{"formula": "C4H8N4O2", "sg": "P-1", "xc": "ML-r2SCAN with spin–orbit coupling", "spin-splitting coefficient α for conduction electrons [eV Å]": 0.000}